Surrogate-model predictions

[estimated r2SCAN+rVV10] cubic TaN(100)/Li3TaO4(001) stack (remark: this method failed a lab check: work of separation): work of separation = 2.09 J/m²
[estimated r2SCAN+rVV10] IrO2(101)/CaMg2Sb2(0001) stack (remark: this method failed a lab check: work of separation): work of separation = 2.01 J/m²
[estimated r2SCAN+rVV10] CuS(0001)/TaS3(10-1) stack: work of separation = 0.56 J/m²
[estimated r2SCAN+rVV10] Fm-3m Co2MnGa(100) on Fm-3m Ni(111): work of separation = 4.83 J/m²
[estimated r2SCAN+rVV10] Nb2AlC(0001)/BeO(0001)B stack (remark: this method failed a lab check: work of separation): work of separation = 2.26 J/m²
[estimated r2SCAN+rVV10] Ni(111) in contact with graphite-type C(0001) (remark: this method failed its lab check): work of separation = 0.42 J/m²
[estimated r2SCAN+rVV10] YCo5(0001)/TiSi2(001) [Fddd] stack: work of separation = 5.19 J/m²
[estimated r2SCAN+rVV10] Pb3O4(100)/LiZnP(110) stack: work of separation = 1.47 J/m²
[estimated r2SCAN+rVV10] PrH2(110)/Hf5Al3N(10-10) stack: work of separation = 1.78 J/m²
[estimated r2SCAN+rVV10] CdUO4(010)/AgI(110) stack: work of separation = 0.42 J/m²
[estimated r2SCAN+rVV10] NbC(100)/NbIr(100) stack: work of separation = 3.36 J/m²
[estimated r2SCAN+rVV10] CoGe2(111)/MnPt(110) stack: work of separation = 2.96 J/m²
[estimated r2SCAN+rVV10] HoHg(111)/Pt2B(10-10) stack: work of separation = 3.38 J/m²
[estimated r2SCAN+rVV10] CoSi(110)/ZnSe2(110) stack (remark: this method failed a lab check: work of separation): work of separation = 1.28 J/m²
[estimated r2SCAN+rVV10] Au(100)/PbSe(100) stack (remark: this method failed a lab check: work of separation): work of separation = 1.13 J/m²
[estimated r2SCAN+rVV10] Im-3m Ra(110) on P42/mnm V8N(100): work of separation = 1.67 J/m²